Estimates from a network trained on simulations for known or invented materials.

Ge0.9375Sn0.0625/Al0.875Ga0.125As on GaAs(110)
functional: ML-HSE06+SOC
remark: this method failed a lab check
conduction-band edge of the second layer above that of the first layer: 0.17 eV

rhombohedral GeTe(11-20) on top of HfSiO4(101)
functional: ML-r2SCAN+rVV10
remark: this method failed a lab check
work of separation: 0.63 J m⁻²

V3Ir on top of Si(001)
functional: ML-DFT-r2SCAN
γ_int: 0.93 J m⁻²

LaScO3/K0.5Ag0.5Ta0.25Nb0.75O3, coherently strained to (001)-oriented Ba0.5Pb0.5TiO3
functional: an ML model of a dielectric-dependent hybrid+SOC
remark: this method failed a lab check
valence-band edge of the first layer above that of the second layer: -0.33 eV

Nd5Te6 in C2/m
functional: ML-rev-vdW-DF2
E_form: -1.54 eV atom⁻¹

P63/mmc V2AlC(0001) on Fm-3m Au(111)
functional: ML-r2SCAN+rVV10
remark: this method failed a lab check
work of separation: 4.24 J m⁻²

monoclinic Zn4O(AsO4)2 in #14, H_{i}
functional: ML-r2SCAN with HSE06 band edges
remark: further charges may be stable
ε(+1/0) − Ev: 3.70 eV

Au(001) on LaAlO3(10−10) (rhombohedral perovskite structure)
functional: ML-r2SCAN+rVV10 with HSE06 band edges
electron barrier height: 2.44 eV

amorphous Fe61B20Mo13Cu6
functional: ML-DFT-r2SCAN
remark: a learned potential made the glass
formation energy per atom: 0.10 eV atom⁻¹

Ba0.8Sc0.2O1.1/GaN interface
functional: ML-r2SCAN with hybrid band edges
remark: a learned potential made the glass; this method failed a lab check
conduction-band edge of the insulator above that of the semiconductor: 1.04 eV

Te2SeO7 in Pmn21, N on O's site
functional: ML-DFT-HSE06
remark: further charges may be stable
ε(0/-1) − Ev: 1.28 eV

monoclinic Ca2AuPd3Si4 in #8
functional: ML-DFT-HSE06
estimated bandgap: 0.00 eV

orthorhombic Ce2AuAg3 in #62
functional: ML-DFT-r2SCAN
E_form: -0.36 eV atom⁻¹

La13Zn6Ga4Co3Pt in P1
functional: ML-DFT-r2SCAN
ħω_p: 1.55 eV

tetragonal RbAl3Sb2Te2 in #119
functional: ML-r2SCAN+rVV10
effective hole mass: 0.57 m_e

triclinic Pd2Cu2Si5 in #2
functional: ML-DFT-r2SCAN
ħω_p: 4.72 eV

trigonal Sc23TiMo3N30 in #164
functional: ML-DFT-r2SCAN
estimated bandgap: 0.00 eV

Al0.8Si0.2O1.6/InGaSb2 interface
functional: ML-r2SCAN with hybrid band edges
remark: a learned potential made the glass; this method failed a lab check
conduction-band edge of the insulator above that of the semiconductor: 3.43 eV

amorphous 47.9BaO·45.7SiO2·6.4B2O3
functional: ML-r2SCAN+rVV10
remark: a learned potential made the glass
formation energy per atom: -3.11 eV atom⁻¹

cubic Zr5Au2In in #216, (211) surface
functional: ML-DFT-r2SCAN
surface energy: 1.70 J m⁻²

IrTe2/1L-PtS2
functional: ML-r2SCAN+rVV10 with HSE06 band edges
remark: this method failed a lab check
electron barrier height: 0.86 eV

ThSi3Te4Se4 in I41/acd
functional: ML-DFT-HSE06
estimated bandgap: 2.08 eV

BaSrPrNbO6 in P-1, Nb migration by the vacancy mechanism, charge: 2, path: the easiest
functional: ML-r2SCAN on a learned potential's paths
diffusion energy barrier: 2.87 eV

hexagonal C(0001)/rhombohedral Al2O3(0001) Schottky contact, coincidence cell 2
functional: ML-r2SCAN+rVV10 with HSE06 band edges
remark: this method failed a lab check
electron barrier height: 5.42 eV